Estimates from a network trained on simulations for known or invented materials (not simulated directly)

With ML-r2SCAN+rVV10 with HSE06 band edges, we obtain for monolayer PbI2 on Zn(10-10) (remark: this method failed a lab check) an electron Schottky barrier of 0.01 eV.

Calculations on BaEr3Ir7Si7 (P4/nmm) with ML-DFT-r2SCAN (remark: 4f levels left out) yield an estimated band-gap energy of 0.00 eV.

Calculations on Sr4GeO3 (Cmcm) with ML-DFT-r2SCAN yield a Drude plasma energy ħΩ_p of 1.73 eV.

Calculations on cubic YCoAl₃ (#221) with ML-DFT-r2SCAN yield a formation energy from the elements of -0.49 eV/atom.

Calculations on monoclinic C₉H₁₁ITi₂Se₄ (#4) with ML-r2SCAN+rVV10 yield an effective mass of electrons of 14.1 m0.

Calculations on V3Cr8Ni7Bi14Ru7 (Imm2) with ML-DFT-r2SCAN yield an estimated band-gap energy of 0.00 eV.

Calculations on the antimony(0001)/zinc aluminate (001) interface with ML-r2SCAN+rVV10 (remark: this method failed a lab check) yield an interfacial work of separation of 0.36 J/m^2.

With ML-r2SCAN+rVV10 with HSE06 band edges, we obtain for the Fm-3m calcium sulfide (100)/Pn-3m cuprous oxide (110) heterojunction a band offset VBM(film) − VBM(substrate) of -0.83 eV.

Calculations on rhombohedral Pb₅I₂F₈ (#160) with ML-DFT-HSE06 yield a high-frequency relative permittivity of 4.18.

Calculations on tetragonal Ga₂SbAs (#115) with ML-r2SCAN and r2SCAN+rVV10 yield a high-frequency relative permittivity of 13.9.

Calculations on rhombohedral HgBe₃S₄ (#160) with ML-r2SCAN+rVV10 yield an average lattice thermal conductivity κ_L at 300 K without isotope scattering (Boltzmann transport equation, r2SCAN) of 9.2 W m-1 K-1.

Calculations on tetragonal Sc₃MnCo₂ (#129) with ML-DFT-r2SCAN yield a Drude plasma energy ħΩ_p of 3.35 eV.

With ML-DFT-r2SCAN, we obtain for Ag3Au2Ga (Imm2) a Drude plasma energy ħΩ_p of 6.89 eV.

Calculations on the (101) surface of Fe2CrSnO6 (P21/c) (from the bulk band edges) with ML-r2SCAN+U yield an ionization potential (IP) of 5.47 eV.

With ML-DD-RSH-CAM, we obtain for F vacancy in AlF3 (Pm-3m) (remark: further charges may be stable) a (+1/0) level relative to the valence band maximum of 8.97 eV.

Calculations on the (1 1 0) surface plane of orthorhombic CaGdZn₄ (#44) with ML-DFT-r2SCAN yield a surface energy of 1.05 J/m^2.